Neural-network predictions for real and hypothetical materials.

ML-r2SCAN+U run on Ni2MnHfO8 in P2/m (remark: without LO-TO splitting) finished: ω_max(Γ) = 754 cm^-1
ML-r2SCANh run on GaO12Re3 in Ia-3, cubic (remark: without LO-TO splitting) finished: ω_max(Γ) = 1081 cm^-1
ML-r2SCAN+rVV10 run on Ge11HfS24 in P2, monoclinic (remark: without LO-TO splitting) finished: ω_max(Γ) = 456 cm^-1
ML-r2SCAN meta-GGA run on C8HfIn8Sc7Ti16 in P4/mmm, tetragonal (remark: without LO-TO splitting) finished: ω_max(Γ) = 644 cm^-1
ML-r2SCAN+U run on BaAl2CrF10 in C2 (remark: without LO-TO splitting) finished: ω_max(Γ) = 694 cm^-1
ML-r2SCAN meta-GGA run on Co3HfSb3Ta2 in P2_1, monoclinic (remark: without LO-TO splitting) finished: ω_max(Γ) = 275 cm^-1
ML-r2SCANh run on CuGeNaO10PRu2 in P-1, triclinic (remark: without LO-TO splitting) finished: ω_max(Γ) = 969 cm^-1
ML-r2SCAN meta-GGA run on Au2HfPd in Pmmn, orthorhombic (remark: without LO-TO splitting) finished: ω_max(Γ) = 172 cm^-1
ML-r2SCAN meta-GGA run on Zn3MoO6 in Pban (remark: without LO-TO splitting) finished: ω_max(Γ) = 854 cm^-1
ML-r2SCAN meta-GGA run on Al11Ge2O34Rh11 in P6_3/mmc, hexagonal (remark: without LO-TO splitting) finished: ω_max(Γ) = 838 cm^-1
ML-r2SCANh run on O19Sr7Te4 in C2/m, monoclinic (remark: without LO-TO splitting) finished: ω_max(Γ) = 813 cm^-1
ML-r2SCANh run on GeLi2S2Se2Zn in Pmn2_1, orthorhombic (remark: without LO-TO splitting) finished: ω_max(Γ) = 413 cm^-1
ML-r2SCAN+rVV10 run on Ca2K12MnRb6Se12 in P6_3mc, hexagonal (remark: without LO-TO splitting) finished: ω_max(Γ) = 218 cm^-1
ML-r2SCAN+rVV10 run on Mg7Cd2Te5Se4 in Cmcm (remark: without LO-TO splitting) finished: ω_max(Γ) = 313 cm^-1
ML-r2SCAN+rVV10 run on YCrTe2Se in R3m (remark: without LO-TO splitting) finished: ω_max(Γ) = 245 cm^-1
ML-r2SCAN meta-GGA run on Na2PuF6 in Immm (remark: without LO-TO splitting) finished: ω_max(Γ) = 488 cm^-1
ML-r2SCAN+rVV10 run on SrAs2S4 in Cc (remark: without LO-TO splitting) finished: ω_max(Γ) = 406 cm^-1
ML-r2SCANh run on ScTa3N6 in Cmc21 (remark: without LO-TO splitting) finished: ω_max(Γ) = 872 cm^-1
ML-r2SCAN meta-GGA run on InMg5Nd9Th24 in R-3m, rhombohedral (remark: without LO-TO splitting) finished: ω_max(Γ) = 181 cm^-1
ML-r2SCAN+rVV10 run on rubidium phosphide (Rb3P) in P6_3/mmc, hexagonal (remark: without LO-TO splitting) finished: ω_max(Γ) = 164 cm^-1
ML-r2SCAN meta-GGA run on NiPdRb4Se6 in P-1, triclinic (remark: without LO-TO splitting) finished: ω_max(Γ) = 288 cm^-1
ML-r2SCAN meta-GGA run on CaMg8Zn4 in I4/mmm, tetragonal (remark: without LO-TO splitting) finished: ω_max(Γ) = 295 cm^-1
ML-r2SCAN+rVV10 run on SSeV in P6_3mc, hexagonal (remark: without LO-TO splitting) finished: ω_max(Γ) = 416 cm^-1
ML-r2SCAN meta-GGA run on CdFMgSb in P4/nmm, tetragonal (remark: without LO-TO splitting) finished: ω_max(Γ) = 303 cm^-1
ML-r2SCAN meta-GGA run on Ag2FeS4Si in Pc, monoclinic (remark: without LO-TO splitting) finished: ω_max(Γ) = 498 cm^-1
ML-r2SCAN meta-GGA run on Er2IrK3S6 in C2/m, monoclinic (remark: without LO-TO splitting) finished: ω_max(Γ) = 308 cm^-1
ML-r2SCAN meta-GGA run on MgZn7Se8 in P3m1 (remark: without LO-TO splitting) finished: ω_max(Γ) = 309 cm^-1
ML-r2SCAN meta-GGA run on HfRh6Y5 in Immm, orthorhombic (remark: without LO-TO splitting) finished: ω_max(Γ) = 203 cm^-1
ML-r2SCAN meta-GGA run on BeGeNa2S4 in I-4, tetragonal (remark: without LO-TO splitting) finished: ω_max(Γ) = 508 cm^-1
ML-r2SCAN meta-GGA run on Li2Mg10H10 in P6422 (remark: without LO-TO splitting) finished: ω_max(Γ) = 1189 cm^-1
ML-r2SCAN meta-GGA run on CeCuLaO4 in R-3m, rhombohedral (remark: without LO-TO splitting) finished: ω_max(Γ) = 646 cm^-1
ML-r2SCAN meta-GGA run on SnGe2As4 in P-42m (remark: without LO-TO splitting) finished: ω_max(Γ) = 273 cm^-1